Properties predicted by machine learning for real and hypothetical materials

When Cd2B24C in P4332, #212 is calculated with ML-HSE06, the high-frequency dielectric constant ε_∞ is 8.6.
We ran ML-r2SCAN on Ba4SiGe3O12 in P63, #173 and found that its electronic contribution to the dielectric constant from r2SCAN is 3.11.
When MgBe4ZnTe2Se4 in Pmmn, #59 is calculated with ML-r2SCAN and r2SCAN+rVV10, the high-frequency dielectric constant ε_∞ is 5.86.
We ran ML-HSE06 on BSCl in Pnma, #62 and found that its high-frequency dielectric constant ε_∞ is 3.53.
We ran ML-r2SCANh on Li4TaN3 in Ibca and found that its high-frequency dielectric constant ε_∞ is 4.57.
We ran ML-HSE06 on ScSbSe3 in P21/m and found that its high-frequency dielectric constant ε_∞ is 9.1.
We ran ML-HSE06, on the structure from r2SCAN+U on SO(PO4) in Cc, #9 and found that its high-frequency dielectric constant ε_∞ is 2.54.
We ran ML-r2SCAN on KBiO2 in R-3m, #166 and found that its electronic contribution to the dielectric constant from r2SCAN is 4.82.
When BeCNa2 in I-42d, #122 is calculated with ML-HSE06, the high-frequency dielectric constant ε_∞ is 5.65.
We ran ML-r2SCAN and r2SCAN+rVV10 on TeN2 in Pmc21, #26 and found that its high-frequency dielectric constant ε_∞ is 7.37.
We ran ML-r2SCAN on LaIn(AsO4)2 in I-4 and found that its high-frequency dielectric constant ε_∞ is 4.05.
We ran ML-r2SCAN on CsY2CuTeSe3 in Cmcm, #63 and found that its high-frequency dielectric constant ε_∞ is 6.47.
We ran ML-HSE06 on tetragonal spinel cadmium manganite and found that its high-frequency dielectric constant ε_∞ is 4.57.
We ran ML-r2SCAN on HgAl4As4S in R3m and found that its high-frequency dielectric constant ε_∞ is 8.4.
When BaAgCuSiTe4 in I-4, #82 is calculated with ML-HSE06, the high-frequency dielectric constant ε_∞ is 8.2.
When Bi4Te3O3 in R3, #146 is calculated with ML-r2SCAN, the high-frequency dielectric constant ε_∞ is 14.5.
We ran ML-r2SCAN on ZrTeP12Ir4Pt3 in P21, #4 and found that its high-frequency dielectric constant ε_∞ is 19.0.
When BaSrDy4O8 in Pmc21 is calculated with ML-HSE06, the high-frequency dielectric constant ε_∞ is 3.78.
We ran ML-r2SCAN+U and HSE06 on Ca7BeBr2F14 in Pm, #6 and found that its high-frequency dielectric constant ε_∞ is 2.36.
When strontium orthotitanate (Sr2TiO4) in Fmm2, #42 is calculated with ML-r2SCAN, the high-frequency dielectric constant ε_∞ is 4.50.
When PtNi(CN)4 in P42/mcm, #132 is calculated with ML-r2SCAN, the high-frequency dielectric constant ε_∞ is 3.08.
We ran ML-r2SCAN on NaLaOTe in P4/nmm and found that its electronic contribution to the dielectric constant from r2SCAN is 5.36.
When CsRhN2F10 in P21/c is calculated with ML-HSE06, the high-frequency dielectric constant ε_∞ is 2.14.
We ran ML-HSE06 on ScInHfSe4 in P21/m, #11 and found that its high-frequency dielectric constant ε_∞ is 8.5.
When Li3Mg2ZnAs3 in P3m1, #156 is calculated with ML-HSE06, the high-frequency dielectric constant ε_∞ is 8.5.
When Sr3TaO5 in R-3, #148 is calculated with ML-r2SCAN, the high-frequency dielectric constant ε_∞ is 4.86.
When CuMnGaSe3 in Cc, #9 is calculated with ML-r2SCAN and r2SCAN+rVV10, the high-frequency dielectric constant ε_∞ is 7.92.
We ran ML-r2SCAN on Pb26BeS27 in R3m, #160 and found that its electronic contribution to the dielectric constant from r2SCAN is 12.4.
When AgB2Mo4P5O28 in I4mm, #107 is calculated with ML-r2SCAN, the electronic contribution to the dielectric constant from r2SCAN is 3.18.
When Sr2Y4ZnIn4Se8S4 in P21/c, #14 is calculated with ML-r2SCAN, the electronic contribution to the dielectric constant from r2SCAN is 7.51.
We ran ML-r2SCAN on Mg2SiS4 in I-42m and found that its high-frequency dielectric constant ε_∞ is 3.92.
When Y2AlGaMo2O12 in R3, #146 is calculated with ML-r2SCAN, the high-frequency dielectric constant ε_∞ is 4.53.